# ML estimates for known or invented materials (not calculations)

1. N7Y6 [#123]: ML-r2SCAN meta-GGA Drude plasma energy ħΩ_p 2.38 eV
2. Ge2NiRhY [#119]: ML-r2SCAN meta-GGA Drude plasma energy ħΩ_p 4.22 eV
3. CoGeTi [#62]: ML-r2SCAN meta-GGA Drude plasma energy ħΩ_p 1.85 eV
4. Cu7PdRu4Y5Zn6 [#139]: ML-r2SCAN meta-GGA Drude plasma energy ħΩ_p 3.05 eV
5. Ca5PtTi4 [#123]: ML-r2SCAN meta-GGA Drude plasma energy ħΩ_p 2.18 eV
6. CuHfIn5 [#123]: ML-r2SCAN meta-GGA ħω_p (r²SCAN) 5.43 eV
7. Ta3Al3C [Fd-3m]: ML-r2SCAN meta-GGA Drude plasma energy ħΩ_p 2.66 eV
8. LaYAu4 [P4/mmm]: ML-r2SCAN meta-GGA Drude plasma energy ħΩ_p 4.52 eV